Rough figures, taken from calculations and perturbed at random

When a vacancy of Y next to interstitial H in cubic Y2O3 (Ia-3) is calculated with approximate HSE06, the Eb (V_Y′′′ + H_i′ -> (V_Y-H_i)′′′′, energy released on pairing) is -1.09 eV.